Formula	Space group	Case	Functional	Work function Φ [eV]
Cu5Ag5Pd2Pt3S10(100) slab	I4/mmm, #139	-	ML-r2SCAN+rVV10	5.32
La5AgSb3	P63/mcm	(0001) surface	ML-r2SCAN meta-GGA	2.54